{"formula": "CuNi₃(As₂O₇)₂", "sg": "P2₁/c, monoclinic", "xc": "ML-hybrid DFT (HSE06)", "high-frequency dielectric constant": 3.5}